All values below are estimates from a machine-learned model of what the named method would give, not calculations or measurements. Some random noise has been added.

With ML-predicted r2SCAN, the energy of segregation (dopant at the optimal interface site minus dopant in the semiconductor) for a single Se atom replacing Si located at the Si(111)/Pt boundary (remark: an idealized interface) is -1.8 eV.
Going by ML-predicted r2SCAN, the interface segregation energy (referenced to the dopant inside the semiconductor, negative if the best interface site attracts it) for the F_i defect at the interface that Si(110) forms with Ti3Rh5 (remark: an idealized interface) should be about -1.8 eV.
In ML-predicted r2SCAN, the minimum segregation energy (interface minus semiconductor interior, at the most favourable site) associated with amorphous Zr0.9Y0.1O1.95 on Si(001) with Sn occupying one Si site at the interface (remark: an idealized interface; a learned potential made the glass) is 0.10 eV.
ML-predicted r2SCAN | the Ba/Si(001) interface with C occupying one Si site (remark: an idealized interface) | dopant segregation energy | -0.07 eV
The entry for amorphous ZrO1.71N0.19 on SiGe3(001) with the Mn_i defect at the interface (remark: an idealized interface; a learned potential made the glass) records the ML-predicted r2SCAN solute segregation energy (energy with the dopant at its preferred interface site less that with it in the semiconductor) as -1.1 eV.
Note on Er3Si5 on Si(110) with Hf at an interstitial site at the interface (remark: an idealized interface): interface segregation energy (lowest-energy interface site minus semiconductor bulk site) with ML-predicted r2SCAN is -2.3 eV.
What does ML-predicted r2SCAN give for the segregation energy (best interface site versus semiconductor bulk, negative values favour pile-up) of one Sb atom in place of a host Si atom at the interface of Si(001) with an overlayer of Cr (bcc) (remark: an idealized interface)? about -0.3 eV.
For reference, the ML-predicted r2SCAN interface segregation energy (lowest-energy interface site minus semiconductor bulk site) for Sn occupying one Ge site sitting between the W2B (relaxed from COD 1511333) film and the Ge(110) surface (remark: an idealized interface) is -0.4 eV.
If you need the segregation energy per dopant atom for the P_Ge substitutional defect at the plane of contact between amorphous La0.6Al0.4O1.5 and Ge(001) (remark: an idealized interface; a learned potential made the glass), ML-predicted r2SCAN gives -1.2 eV.
ML-predicted r2SCAN | interstitial Al at an interface site in the YAs/SiGe(001) stack (remark: an idealized interface) | interfacial segregation energy (energy at the preferred interface site, taking the semiconductor interior as zero) | about -2.09 eV
In ML-predicted r2SCAN, the dopant segregation energy (positive if the dopant prefers the semiconductor interior to every interface site) associated with As on a host lattice site at the interface between Mo and Si(001) (remark: an idealized interface) is -0.59 eV.
We report the ML-predicted r2SCAN best-site segregation energy (interface minus semiconductor interior) for substitutional Al on the Si site sitting between the Pt3Si film and the SiGe(110) surface (remark: an idealized interface) as about -1.1 eV.
With exchange and correlation described by ML-predicted r2SCAN, the dopant segregation energy (positive if the dopant prefers the semiconductor interior to every interface site) for interstitial H at the plane of contact between Y2Au (relaxed from COD 2018284) and Si(110) (remark: an idealized interface) is -2.3 eV.
Result for the C_Si substitutional defect at the buried interface of YRh2-covered Si(001) (remark: an idealized interface), ML-predicted r2SCAN level, segregation energy: about -0.7 eV.
What does ML-predicted r2SCAN give for the energy of segregation (dopant at the optimal interface site minus dopant in the semiconductor) of the GdSi2/Si(001) interface with B at an interstitial site (remark: an idealized interface)? about -4.0 eV.
The ML-predicted r2SCAN value of the interfacial segregation energy for the Zn interstitial at the junction of Sb and Si(001) (remark: an idealized interface) is -1.7 eV.
